# Approximate values from a learned model (not first-principles results)

Crystal	Symmetry	System	Method	Energy cost of swapping two nearby atoms [eV]
orthorhombic Ir₂O₃	Pbcn	Ir/O site exchange, charge: 0	ML-r2SCAN	5.52
hexagonal Zr₅B₄	P6₃/mcm	B/Zr site exchange, charge: 0	ML-r2SCAN	5.86